Estimates, from a fitted model

Each compound, then its ML-estimated enthalpy of formation [eV/atom]
RbTlCl₄ is -1.33
K₃WNO₃ is -1.79
Ba2Fe5Sn4 is -0.26
Pr₂Si₂Se₇ is -1.33
CaSc₂N₃ is -1.81
Mn₁.₂Zr₄.₈N₅.₄ is -1.64
MnCo2Mo is -0.07
tetragonal SW₄ (P4̄2₁c) is -0.11
orthorhombic TiPb (Pmma) is -0.19
Sn₆SiPt₂ is -0.36
Mg₇Pd₃ is -0.48
KGaH2CO5 is -1.74
LiSrBN₂ is -1.13
Fe₂Cu₂O₅ is -1.30
C₄Br₂O₃ is -0.22
Co₂Zr₃O₈ is -2.97
K₃AsGa₆Se₁₂ is -0.86
hexagonal Cs₂MnH₉ (P6̄2m) is -0.13
GaRh₂ is -0.48
Cr(AsO₃)₂ is -1.68
Sr₂Hf₃Zn₄F₂₄ is -3.56
MgH₆SeO₇ is -1.32
KEuSn₃Br₁₆ is -1.14
Na₃Ca₂Yb₃Ru₂O₁₂ is -2.59
HgTe₃Se₂O₁₂ is -0.94
S₇Cd is -0.19
monoclinic Na₂Si₆O₁₃ (C2/m) is -3.04
Na₂Ir₀.₆Ru₀.₄O₃ is -1.49
LuCr₂ is 0.02
Ga₂Sn₂O₀.₀₅Te₄.₉₅ is -0.38
Lu₃Fe₅O₁₂ is -2.56
CaTeS4 is -0.78